Estimates for ideal, clean interfaces

* cubic rhodium silicide (100) on top of cubic LiZn (100): ML-predicted r2SCAN+rVV10 work of separation 2.19 J/m²
* cubic iridium (100) on top of silica (001) (P4_12_12): ML-predicted r2SCAN+rVV10 (remark: this method failed a lab check: work of separation) work of separation 2.01 J/m²
* I-42d ZnGeAs2(110) on P-4m2 HgCdTe2(100) [zincblende (110)]: ML-predicted r2SCAN+rVV10 work of separation 0.55 J/m²
* Cmcm HfGe2(010) on P-6m2 ZrTe(10-10): ML-predicted r2SCAN+rVV10 work of separation 1.5 J/m²